# ML estimates for materials that may not exist (not calculations)

Calculations on Pt/Sr site exchange in MgPt4Sr [F-43m] (charge: 0) with ML-r2SCAN yield a site-exchange energy for two neighboring atoms of 3.19 eV. Calculations on Re/C site exchange in CLa2Re [P4/mbm] (charge: 0) with ML-r2SCAN yield a site-exchange energy for two neighboring atoms of 3.18 eV.